Machine-learning estimates for possibly hypothetical materials.

With ML-r2SCANh, we obtain for Sr4BiPtRhO9 (R-3c) a static permittivity of 16.8.
Calculations on Ba₃AlO₄F (I4/mcm) with ML-r2SCAN yield a static permittivity of 22.0.
With ML-r2SCAN+U and HSE06, we obtain for HoAlO₃ (P4₂/mmc) a static permittivity of 22.5.
Calculations on SrVSbOF₁₀ (P1̄) with ML-r2SCAN and r2SCAN+rVV10 yield a static permittivity of 6.25.
Calculations on Ca₅Te₂S₆ (I4/mmm) with ML-r2SCANh yield a static permittivity of 18.7.
With ML-r2SCAN+rVV10 and HSE06, we obtain for C₄H₁₂Br₂FeO₄ (P2₁/c) a static permittivity of 4.39.
Calculations on PbTiO₃ (R3m) with ML-r2SCANh yield a static permittivity of 86.
With ML-r2SCAN, we obtain for In₂TeS₂ (I4₁md) a static permittivity of 8.4.
With ML-r2SCAN, we obtain for CaBeO₂ (P2₁2₁2₁) a static permittivity of 11.3.
Calculations on BaRa₃C₄O₁₂ (Pmmn) with ML-r2SCAN yield a static permittivity of 10.6.
Calculations on BaLaCuRuO₆ (I4̄) with ML-r2SCAN+U and HSE06 yield a static permittivity of 29.5.
Calculations on YScSe₃ (Cmcm) with ML-r2SCAN+rVV10 yield a static permittivity of 21.7.
Calculations on MnH12C7O2 (P-1) with ML-r2SCAN yield a static permittivity of 3.97.
Calculations on KNa₅PaV₄S₁₃ (I222) with ML-r2SCANh yield a static permittivity of 11.4.
With ML-r2SCAN, we obtain for Rb2K2RuO4 (P21) a static permittivity of 9.0.
With ML-PBEsol, we obtain for GaZrNbO₆ (I4̄) a static permittivity of 44.7.
With ML-r2SCAN+U and HSE06, we obtain for CrTiNbO₆ (Fmm2) a static permittivity of 45.0.
Calculations on ZrNbVO₆ (P2₁) with ML-r2SCAN, with HSE06's ε∞ yield a static permittivity of 37.1.
Calculations on MnAg₄BSb₃Te₆O₃ (C2/c) with ML-r2SCAN+rVV10 and PBEsol+U yield a static permittivity of 34.9.
Calculations on SrMnIrO₆ (I2₁3) with ML-r2SCAN+U and PBEsol+U yield a static permittivity of 19.4.
With ML-r2SCAN+U and HSE06, we obtain for Bi₆NiO₈(SO₄)₂ (C2) a static permittivity of 27.3.
With ML-r2SCANh, we obtain for Hf3NiPbO9 (Cmmm) a static permittivity of 19.7.
With ML-r2SCAN+rVV10 and PBEsol, we obtain for CsGd₃TeSe₂O₄ (P1̄) a static permittivity of 15.8.
Calculations on BaSr2NiSi2O8 (P-3m1) with ML-r2SCAN yield a static permittivity of 13.9.
Calculations on SrY₂O₄ (R3̄m) with ML-r2SCAN and r2SCAN+rVV10 yield a static permittivity of 16.8.
With ML-r2SCAN, we obtain for SrSc₂S₄ (Cmcm) a static permittivity of 21.3.
Calculations on Ba₄Ta₂O₉ (P321) with ML-HSE06 yield a static permittivity of 16.2.
Calculations on RbZn₂(HPO₄)(PO₄) (P1̄) with ML-r2SCAN yield a static permittivity of 5.58.
With ML-r2SCAN+U, we obtain for La₂CuTiO₆ (P2₁/c) a static permittivity of 37.3.
Calculations on CsK3Tl2V2Se8 (P-1) with ML-r2SCAN and r2SCAN+rVV10 yield a static permittivity of 10.9.
Calculations on Ti₃HfO₈ (P2) with ML-r2SCANh yield a static permittivity of 52.3.
With ML-r2SCAN+U+rVV10 and HSE06, we obtain for Fr2NpI6 (Fm-3m) a static permittivity of 6.31.